Estimates for ideal, clean interfaces

ML-predicted r2SCAN+rVV10 gives I4/mcm Ir3Si(101) on R-3m Ba2PCl(0001) (remark: this method failed a lab check: work of separation) an interfacial work of separation of 0.8 J m-2.
ML-predicted r2SCAN+rVV10 predicts that tetragonal Cr$_5$B$_3$(001) deposited on tetragonal WSi$_2$(110) has an interfacial work of separation of 5.5 J m-2.
ML-predicted r2SCAN+rVV10 gives cubic Ca(100) deposited on monoclinic ZrS$_3$(001) (remark: this method failed a lab check: work of separation) an interfacial work of separation of 2.2 J m-2.
ML-predicted r2SCAN+rVV10 predicts that Cmcm CaTi2O4(001) on P63/mmc Co(10-11) has an interfacial work of separation of 2.5 J m-2.
ML-predicted r2SCAN+rVV10 gives Ba(110) bonded to KCl(001) (remark: this method failed a lab check: a work of adhesion's change between two substrates) an interfacial work of separation of 0.2 J m-2.
ML-predicted r2SCAN+rVV10 gives P6/mmm HfB2(10-11) on P63mc MgTe(10-10) (remark: this method failed a lab check: work of separation) an interfacial work of separation of 1.2 J m-2.
ML-predicted r2SCAN+rVV10 gives cubic TiRu(100) deposited on orthorhombic Ba$_3$P$_4$(100) (remark: this method failed a lab check: work of separation) an interfacial work of separation of 3.1 J m-2.
ML-predicted r2SCAN+rVV10 gives rhombohedral Bi$_4$Se$_3$(0001) deposited on zircon-type TbVO$_4$(100) (remark: this method failed a lab check: work of separation) an interfacial work of separation of 0.4 J m-2.
ML-predicted r2SCAN+rVV10 predicts that rhombohedral BaTiF$_6$(10-10) deposited on rhombohedral BaNiF$_6$(10-10) has an interfacial work of separation of 0.7 J m-2.
ML-predicted r2SCAN+rVV10 gives bcc Cr(110) deposited on AlB2-type YSi$_2$(11-20) an interfacial work of separation of 2.9 J m-2.
ML-predicted r2SCAN+rVV10 predicts that C2/m NbSb2(20-1) on R3m InSe(0001) (remark: this method failed a lab check: work of separation) has an interfacial work of separation of 0.3 J m-2.
ML-predicted r2SCAN+rVV10 gives fcc Ag(111) deposited on CrB-type TaB(111) an interfacial work of separation of 2.5 J m-2.